Estimated by a model fitted to DFT

Ir (100)/Mo$_{2}$C (010) interface by surrogate r2SCAN+rVV10 -> work of separation per unit area 5.62 J/m^2
RhTe (10$\bar{1}$0)/PtGe (001) interface by surrogate r2SCAN+rVV10 -> work of separation per unit area 1.14 J/m^2
ZrTe (10$\bar{1}$1)/HfB$_{2}$ (11$\bar{2}$0) interface by surrogate r2SCAN+rVV10 -> work of separation per unit area 3.35 J/m^2
Ir (111)/Y$_{2}$C (0001) interface by surrogate r2SCAN+rVV10 -> work of separation per unit area 4.42 J/m^2
ZrIr$_{3}$ (100)/Yb (100) interface by surrogate r2SCAN+rVV10 -> work of separation per unit area 3.44 J/m^2
LaNi$_{2}$ (111)/LiGa (100) interface by surrogate r2SCAN+rVV10 -> work of separation per unit area 2.25 J/m^2
Fm-3m Cu(111) on Pnma MoGe2(101) by surrogate r2SCAN+rVV10 -> work of separation per unit area 2.95 J/m^2
LaRu$_{2}$ (100)/In (110) interface by surrogate r2SCAN+rVV10 -> work of separation per unit area 2.38 J/m^2